| formula | symmetry | case | functional | result |
|---|---|---|---|---|
| Ba8CS6 | Fm-3m | carriers: holes | ML-HSE06 with spin-orbit coupling where it matters, averaged at 300 K, over all directions | mean hole mass in HSE06 1.75 mₑ |
| MoO6Ra2Y | No. 71 | - | ML-r2SCAN+U | hole mass 4.1 m_e |
| Cr2F9Rb2Tl | No. 225 | - | ML-r2SCAN+U | hole mass 8.8 m_e |
| Sr3NiO4 | I-43m | - | ML-r2SCAN+U | hole mass 3.9 m_e |
| Lu2NiB4O10 | P21/c | - | ML-r²SCAN | hole mass 11.6 m_e |
| CaCr3O8 | No. 10 | - | ML-r²SCAN | hole mass 6.6 m_e |
| RbInUCl6 | P-31c | - | ML-r2SCAN+U | hole mass 6.4 m_e |
| EuLa3MgO8Sn | No. 2 | - | ML-r²SCAN | hole mass 4.2 m_e |